Calculated results with some random noise added

According to approximate HSE06, Mg on Al's site next to a vacancy of Al in alpha-Al2O3 (R-3c) (remark: Mg_Al–v_Al(-4) may not be converged; Mg_Al–v_Al can rearrange into a lower defect; v_Al can rearrange into a lower defect) has a binding energy (> 0 is attractive) for Mg(Al)^{-} + v(Al)^{3-} → (Mg(Al)–v(Al))^{4-} of -1.44 eV.